Estimated by a model fitted to DFT

ML-predicted r2SCAN+rVV10 run on P63/mmc Ti2AlC(0001) on Pmmn Cu3Al(100) finished: work of interfacial separation = 4.2 J m-2
ML-predicted r2SCAN+rVV10 run on rhombohedral KNdS2(0001)/cubic strontium zirconate (100) finished: work of interfacial separation = 0.5 J m-2
ML-predicted r2SCAN+rVV10 run on tetragonal CdZnTe2(100) [zincblende (110)]/cubic rubidium bromide (100) finished: work of interfacial separation = 0.2 J m-2
ML-predicted r2SCAN+rVV10 run on Fm-3m LaTe(100) on Fm-3m LiCl(100) (remark: this method failed a lab check: work of separation) finished: work of interfacial separation = 0.4 J m-2
ML-predicted r2SCAN+rVV10 run on monoclinic zinc metavanadate (10-1)/rock-salt holmium nitride (100) finished: work of interfacial separation = 1.2 J m-2
ML-predicted r2SCAN+rVV10 run on orthorhombic barium zinc oxysulfide (011)/trigonal ThCu2P2(0001) finished: work of interfacial separation = 0.8 J m-2
ML-predicted r2SCAN+rVV10 run on rock-salt protactinium nitride (111)/cubic potassium hexafluorosilicate (111) (remark: this method failed a lab check: work of separation) finished: work of interfacial separation = 0.3 J m-2
ML-predicted r2SCAN+rVV10 run on cubic yttrium dihydride (110)/rutile iridium oxide (100) finished: work of interfacial separation = 3.4 J m-2